Machine-learning estimates, not calculations

{"formula": "Mo3Ge(111) (Pm-3n)/Na(110) (Im-3m) interface", "xc": "ML-estimated r2SCAN+rVV10", "work of separation [J m-2]": 1.46}